# ML estimates for real and hypothetical materials (not calculations)

| Compound | Space group | System | Theory | Result |
|---|---|---|---|---|
| Ta4MnNi | I422 | (001) surface | ML-r2SCAN meta-GGA | vacuum work function 4.33 eV |
| Ba8Bi15AsO48 | P312, #149 | - | ML-HSEsol | predicted bandgap 2.71 eV |